Values estimated by a neural network for known or invented materials (not calculations).

Compound  Symmetry  Case  Theory  Remark  Result
AlN  P63mc  Mg on Al's site, in the growth that favours it most  ML-r²SCAN with HSE06 band edges  further charges may be stable  energy of defect formation with the Fermi level at the gap centre 0.47 eV
cupric chromate  Cmcm, No. 63  cobalt atom occupying a copper lattice site  ML-r²SCAN with HSE06 band edges  further charges may be stable  charge-state transition level (-/0) referenced to the VBM 2.72 eV